Surrogate-model predictions

According to surrogate HSE06, Sc replacing a Ga atom paired with a V_As vacancy in zinc-blende GaAs has an energy released by the reaction Sc_Ga(0) + v_As(-1) → Sc_Ga–v_As(-1) of 0.63 eV.
At the ML-predicted r2SCAN level, the +1 state of Zr in interstitial configuration in silicon shows a long-range migration barrier of 2.37 eV.
According to ML-predicted HSE06, Te in place of one N atom paired with Y on the Al site in wurtzite AlN has a Fermi-level-dependent binding energy at mid-gap of 0.18 eV.
According to ML-estimated HSE06, the Mo_La-W_Al complex in rhombohedral LaAlO3 [R-3c] has an energy gain upon Mo_La(+1) + W_Al(+3) → Mo_La–W_Al(+4) of 0.04 eV.
At the ML-estimated HSE06 level, the P_Si-Sc_Si pair in low quartz (SiO2) shows a binding energy (Fermi level at the valence band's top) of 0.39 eV.
At the ML-estimated HSE06 level, a complex of As replacing an O atom and interstitial C in A-La2O3 (remark: shallow levels aren't counted) shows an energy of the +1/-1 transition above the valence band top of 3.26 eV.
According to ML-predicted HSE06, the Al_Hf-Br_O complex in o-HfO2 [Pca21] has a stabilization energy of the pair in Al_Hf(0) + Br_O(+3) → Al_Hf–Br_O(+3) of 1.54 eV.
According to ML-predicted HSE06, Ba on Zr's site next to Sr on Zr's site in baddeleyite (ZrO2) (remark: shallow levels aren't counted) has a transition level below conduction band (0/-2) of 3.62 eV.
At the ML-estimated r2SCAN level, La migration by the vacancy mechanism in MgO [Fm-3m] (rock-salt, on Mg's site, paired with a vacancy of Mg, charge -1) shows an energy barrier for diffusion (excluding formation) of 3.05 eV.
According to estimated HSE06, the Si_Sb-Fe_i pair in zinc-blende GaSb [F-43m] (remark: shallow levels aren't counted) has a 0/-1 ionization level above the VBM of 0.55 eV.
At the estimated HSE06 level, the nearest-neighbour pair of the Al-on-Hf substitution and a single Mn atom replacing Si in hafnon, HfSiO4 shows a binding energy evaluated at the valence band's top of 0.22 eV.
According to ML-r2SCAN, interstitially diffusing Sn with charge 0 in GaP [F-43m] (zinc-blende) has a rate-limiting migration barrier of 0.83 eV.